Neural-network predictions for real and hypothetical materials (not simulated directly)

Compound & Space group & System & Functional & Result \\
\hline
GdGaO$_{3}$ & #167 & temperature: 300 & ML-r²SCAN & mean lattice thermal conductivity with one isotope of each element at 300 K by the Boltzmann equation in r2SCAN 2.96 W/(m K) \\
TlSmO2 & R-3m & at 300 K & ML-r2SCAN+rVV10 & isotopically pure lattice thermal conductivity 3.9 W/(m K) \\
Mg11Ga4Te8S15 & Cc & - & ML-r²SCAN & mean lattice thermal conductivity with one isotope of each element at 300 K by the Boltzmann equation in r2SCAN 2.01 W/(m K) \\
CaSnSO$_{6}$ & #163 & at 300 kelvin & ML-r²SCAN & isotopically pure lattice thermal conductivity 8.8 W/(m K) \\
Al$_{5}$ScTe$_{3}$O$_{18}$ & #35 & temperature: 300 & ML-r²SCAN & mean lattice thermal conductivity with one isotope of each element at 300 K by the Boltzmann equation in r2SCAN 21.4 W/(m K) \\
ordered La$_{2}$Y$_{3}$AgSe$_{3.2}$S$_{4.8}$ & #1 & at 300 kelvin & ML-r2SCAN+rVV10 & isotopically pure lattice thermal conductivity 1.15 W/(m K) \\
K$_{2}$W$_{3}$O$_{9}$(ZrO$_{3}$) & #14 & at 300 kelvin & ML-r²SCAN & isotopically pure lattice thermal conductivity 1.39 W/(m K) \\
Be$_{2}$ZnO$_{3}$ & #198 & temperature: 300 & ML-r²SCAN & mean lattice thermal conductivity with one isotope of each element at 300 K by the Boltzmann equation in r2SCAN 27.5 W/(m K) \\